crystal; symmetry; functional; vibrational free energy (200 K) [meV/atom]
LaZrSb4As4; I4mm, No. 107; ML-DFT (r2SCAN); -9.1
Y4Mg2V6O15; P-3c1, No. 165; ML-r²SCAN+U; 56.2
Y2B3O2; I422, No. 97; ML-DFT (r2SCAN); 74.0
Ca5(AsO4)3F; P63/m; ML-DFT (r2SCAN); 54.8
Au2As; P4/nmm, No. 129; ML-DFT (r2SCAN); -29.1
HfPdS3; Pnma, No. 62; ML-r²SCAN+rVV10; 19.7
NaTaO3; C2/c, No. 15; ML-DFT (r2SCAN); 51.1
ScGaO3; P63/mmc, No. 194; ML-r²SCAN+U; 62.6
RbBO2; P4122, No. 91; ML-DFT (r2SCAN); 72.7
Cr3Ge4Sb2C3; P-31m, No. 162; ML-DFT (r2SCAN); 34.7
CsCaH3; Pm-3m; ML-DFT (r2SCAN); 71.9
NaGaSiS4; P21, No. 4; ML-DFT (r2SCAN); 24.7
Ba3HgCu4F16; Cm, No. 8; ML-DFT (r2SCAN); 21.3
Pb2H3CPO3Cl2; P-1; ML-r²SCAN+rVV10; 105.6
C3O4; Pm-3n, No. 223; ML-DFT (r2SCAN); 120.3
NaTm(PO4)F; C2/m; ML-DFT (r2SCAN); 64.4
Sc2Zn3InAg3Se9; C2/m, No. 12; ML-r²SCAN+rVV10; -9.4
TiV4Fe; C2/m, No. 12; ML-DFT (r2SCAN); 26.4
BeSrO2; Cmcm, No. 63; ML-r²SCAN+U; 67.4
Sr2Na2TeO6Br2; P21/c, No. 14; ML-DFT (r2SCAN); 28.8
Ba8CaAl2O13; I-42m, No. 121; ML-DFT (r2SCAN); 26.6
Bi8ScIn7O24; P1; ML-DFT (r2SCAN); 36.0
Zr5AuSb3; P63/mcm, No. 193; ML-DFT (r2SCAN); -0.1
Sr3Ca10Ce2In2Ga3; P2/m, No. 10; ML-DFT (r2SCAN); -15.0